- CsMg(CO3)F [P-62m], (21-31) surface plane, from the bulk band edges: ML-r²SCAN ionization potential 6.16 eV
- ordered Na0.5Rb1.5CoWO5 [C2/m], (001) surface plane, from the bulk band edges: ML-r²SCAN+U ionization potential 4.61 eV
- K2NaTl2Cu2AgF12 [P-1], (001) surface, from the bulk band edges: ML-HSE06 ionization potential 6.13 eV
- Na3Ta3O6(BO3)2 [P-62m], (10-10) surface, from the bulk band edges: ML-r²SCAN ionization potential 7.69 eV
- CsSb2I7 [Fmm2], (113) surface plane, from the bulk band edges: ML-r²SCAN+rVV10 ionization potential 5.83 eV
- ErBi2O4Br [P4/mmm], (110) surface plane, from the bulk band edges: ML-HSE06 (remark: 4f levels left out) ionization potential 6.32 eV
- Na2ZnH2O [Cmc2_1], (100) surface plane, from the bulk band edges: ML-HSE06 ionization potential 4.87 eV
- Cd4BeSe5 [I-4], (103) surface plane, from the bulk band edges: ML-r²SCAN+rVV10 ionization potential 6.02 eV
- AlSb (aluminum antimonide) [P4_2/mnm], (001) surface plane, from the bulk band edges: ML-r²SCAN ionization potential 5.13 eV
- Li3Lu3Be24SnRuPt6 [P1], (212) surface plane, from the bulk band edges: ML-r²SCAN ionization potential 4.35 eV
- LaIrO3 [Pnma], (001) surface, from the bulk band edges: ML-HSE06 ionization potential 5.00 eV
- Li2TlBi3S6 [C2/m], (001) surface, from the bulk band edges: ML-r²SCAN+rVV10 ionization potential 4.45 eV
- AgCoO2 (silver cobalt oxide) [P6_3/mmc], (10-10) surface plane, from the bulk band edges: ML-r²SCAN+U ionization potential 5.71 eV
- K2Ge(IO3)6 [R-3], (11-20) surface plane, from the bulk band edges: ML-r²SCAN ionization potential 7.32 eV
- MgCO3 (magnesium carbonate) [P-1], (032) surface plane, from the bulk band edges: ML-HSE06 ionization potential 8.16 eV
- HfWO5 [C2/c], (100) surface plane, from the bulk band edges: ML-r²SCAN ionization potential 7.59 eV